Crystal  Symmetry  System  Functional  Total energy change on exchanging the positions of two nearby atoms [eV]
Zn₄ZrBa  P6/mmm, hexagonal  Zr–Ba exchange defect, charge: 0  ML-r2SCAN meta-GGA  2.6